Surrogate-model predictions for materials that may not exist (not first-principles results).

With ML-DFT (r2SCAN), we obtain for ordered Sc₀.₂₅Ga₀.₇₅N (Cm) (at a temperature of 300 K) a monoisotopic lattice thermal conductivity of 70 W/(m·K).

Calculations on amorphous Mg95Zr5 oxide with ML-r2SCAN with HSE06's shift (remark: a learned potential made the glass; this method failed a lab check) yield an estimated Tauc band gap of 4.41 eV.

With ML-DFT (r2SCAN), we obtain for the (10-17) surface of YFe2OsB2 (R-3m) a specific surface energy of 2.24 J/m².

Calculations on a Nb₃Lu electrode on a-Al₂O₃, with 4.5 interfacial O atoms per nm² with ML-DFT (r2SCAN) (remark: a learned potential made the glass; this method failed a lab check) yield an effective workfunction Φ_eff of 3.59 eV.

With an ML model of a dielectric-dependent hybrid+SOC, we obtain for the junction between BaₓCa₁₋ₓHfO₃ (x = 0.5) and KNbO₃ on a (001) SrTiO₃ substrate (remark: this method failed a lab check) a conduction-band edge of KNbO₃ above that of Ba₀.₅Ca₀.₅HfO₃ of -2.79 eV.

With ML-r2SCAN+rVV10, we obtain for amorphous ZrO₂-Al₂O₃-Y₂O₃ (28 mol% Al₂O₃ and 11.9 mol% Y₂O₃, balance ZrO₂) (remark: a learned potential made the glass) a Young's modulus (Y) of 138 GPa.

Calculations on amorphous Sb₃₉Si₁₃Te₄₈ with ML-r2SCAN+D3 (remark: a learned potential made the glass) yield an estimated energy gap excluding band tails of 1.05 eV.

With ML-r2SCAN+rVV10, we obtain for Ce(001) on NiSi2(111) (fluorite structure) (remark: this method failed a lab check) a W_sep of 3.11 J/m².

With ML-hybrid DFT (HSE06), we obtain for AgCuHgSnS4 (I-4) an estimated band gap of 0.75 eV.

With ML-r2SCAN, quasi-harmonic to first order, we obtain for Sr4Sb3 (I-43d) a mean linear thermal expansion coefficient at 300 K from r2SCAN of 16.9 ppm/°C.

Calculations on amorphous Ge₁₀S₄₃Se₄₇ with ML-r2SCAN+rVV10 (remark: a learned potential made the glass) yield a Young's modulus (Y) of 11.0 GPa.

Calculations on BaY2O2(P2O7)2 (P21/c) with ML-r2SCAN+U and HSE06 yield a static dielectric constant κ of 7.7.